Surrogate-model predictions

formula; method; remark; work of separation W_sep [J/m^2]
FeNi3(100) [Pm-3m]/Cu(111) [Fm-3m] junction; ML-r2SCAN+rVV10; -; 3.9
TaTe2(20-1) [C2/m]/CaIn2P2(0001) [P6_3/mmc] junction; ML-r2SCAN+rVV10; this method failed a lab check: work of separation; 1